Machine-learning estimates.

[ML-r2SCAN] Nb3Sb in #121: estimated Eg = 0.00 eV
[ML-r²SCAN+U] Zn2MnFe3O8 in C2/m: estimated Eg = 0.88 eV
[ML-r²SCAN+rVV10] SnAu5Mg2 in #55: estimated Eg = 0.00 eV
[ML-r2SCAN] Mn2IrCoTi2Li2 in #122: estimated Eg = 0.00 eV
[ML-r²SCAN+U] KVO(AsO4) in I-4m2: estimated Eg = 1.97 eV
[ML-r2SCAN] In2ZnMn6 in #189: estimated Eg = 0.00 eV
[ML-r2SCAN] Cr2OsGe9 in #62: estimated Eg = 0.00 eV
[ML-r²SCAN+rVV10] AlAc2N3 in #63: estimated Eg = 1.08 eV